Machine-learning estimates, not calculations

compound	method	remark	ideal work of separation [J m-2]
body-centered cubic Li(110) grown on rhombohedral KPrO2(0001)	ML-r2SCAN+rVV10	this method failed a lab check: work of separation	0.29
tetragonal Cu2WS4(001) grown on tetragonal ZnGa2Se4(100)	ML-r2SCAN+rVV10	-	0.19
Y(0001)/Mo-terminated Mo3Si(110) (A15 type)	ML-r2SCAN+rVV10	this method has passed no lab check, and failed one on pairs that react	3.48
full-Heusler Co2FeAl(110) grown on cubic BaSnO3(100)	ML-r2SCAN+rVV10	this method failed a lab check: work of separation	2.05
orthorhombic SiSe2(010) grown on tetragonal AgGaS2(101)	ML-r2SCAN+rVV10	-	0.34
cubic GeTe(110) grown on monoclinic InTaO4(110)	ML-r2SCAN+rVV10	-	0.59
Im-3m Cr(100) on R-3m Sr2NI(10-14)	ML-r2SCAN+rVV10	this method failed a lab check: work of separation	1.13
B2 TmTl(111) grown on cubic LuMg(100)	ML-r2SCAN+rVV10	-	2.24